ML-RPBE gives the (110) surface of In2FeAl [P4/mmm] a RPBE adsorption energy of N of -0.19 eV.
an ML model of the study of adsorption in HSE06 (starting from r2SCAN's structures) gives the (210) facet of cubic HgSe₂ [Pa3̄] a HSE06 adsorption energy of CO of -0.11 eV.
ML-RPBE predicts that the (101̄4) facet of rhombohedral LaMnO₂ [R3̄m] has a RPBE Ead(OH) of -1.07 eV.
ML-RPBE gives the (102) facet of monoclinic Ta₂SeS₂ [P2₁/m] a RPBE adsorption energy of H of 0.21 eV.
ML-RPBE predicts that the (111̄) facet of triclinic La₂Ge₃ [P1̄] has a RPBE adsorption energy of H of -0.10 eV.
ML-r²SCAN predicts that the (02-21) surface of Dy7Zn5IrPd7Au7 [R3] has a H₂O adsorption energy (r2SCAN) of -0.93 eV.
ML-RPBE predicts that the (100) surface of Zr3As2S2 [Cmmm] has a RPBE adsorption energy of H of 0.40 eV.
ML-RPBE gives the (0001) surface of Mg4HfNb3N8 [R-3m] a RPBE adsorption energy of H of -0.59 eV.
ML-r²SCAN gives the (311) surface of SnAg2Zn [Fm-3m] a H₂O adsorption energy (r2SCAN) of -0.38 eV.
ML-r²SCAN predicts that the (001) facet of orthorhombic HfTa₃Cu₂ [Fmm2] has a N adsorption energy (r2SCAN) of -2.86 eV.
an ML model of the study of adsorption in HSE06 (starting from r2SCAN+rVV10's structures) predicts that the (100) surface of CrFeAl12 [Amm2] has an E_ads(S) from HSE06 of -2.02 eV.
an ML model of the study of adsorption in HSE06 (starting from r2SCAN's structures) predicts that the (101) facet of monoclinic Cu₂HgSnTe₃S [Cm] has a HSE06 adsorption energy of OH of 0.55 eV.
ML-RPBE gives the (001) surface of CoNb4 [Fmmm] a RPBE adsorption energy of O of -2.10 eV.
ML-r²SCAN gives the (100) facet of orthorhombic CaSiP₂ [Fdd2] a NH₃ adsorption energy (r2SCAN) of -1.18 eV.
ML-RPBE gives the (011̄5) facet of rhombohedral Sb₂Po₃ [R3̄m] a RPBE Ead(CO) of 0.09 eV.
an ML model of the study of adsorption in HSE06+D4 (starting from r2SCAN+rVV10's structures) gives the (210) facet of cubic ZrCu₃ [Pm3̄m] a H adsorption energy (HSE06+D4) of -0.89 eV.
ML-r²SCAN predicts that the (011) facet of triclinic Pt₁₃P₂ [P1̄] has a S adsorption energy (r2SCAN) of -1.58 eV.
ML-RPBE predicts that the (111) surface of Sc3Ir2Si4 [Pnma] has a RPBE adsorption energy of H of -0.65 eV.
ML-RPBE gives the (0001) facet of trigonal LuHfTiRu₃ [P3m1] a RPBE adsorption energy of N of -0.93 eV.
ML-r²SCAN gives the (0001) facet of hexagonal NiFe₃Ge₂ [P6₃/mmc] an O adsorption energy (r2SCAN) of -0.01 eV.
an ML model of the study of adsorption in HSE06+D4 (starting from r2SCAN's structures) gives the (100) surface of SrZrO3 [P21/c] a H adsorption energy (HSE06+D4) of 0.98 eV.
ML-RPBE predicts that the (100) facet of cubic Ti [Pm3̄n] has a RPBE adsorption energy of O of -3.38 eV.
ML-RPBE gives the (110) facet of orthorhombic YMg₂Zn [Cmcm] a RPBE adsorption energy of H of -0.45 eV.
an ML model of the study of adsorption in HSE06+D4 (starting from r2SCAN+rVV10's structures) predicts that the (021) facet of triclinic K₃LiMgP₁₄ [P1] has a S adsorption energy (HSE06+D4) of -0.43 eV.